Q: What does ML-DFT (r2SCAN) give for glassy Al19.1B11.9Na8.1Si3.4O57.4 (remark: a learned potential made the glass)?
A: The static dielectric constant ε0 is 6.0.

Task: estimate the ML-DFT (r2SCAN) result for non-crystalline In0.15Sb0.38Te0.47 (remark: a learned potential made the glass).
Answer: static dielectric constant ε0 41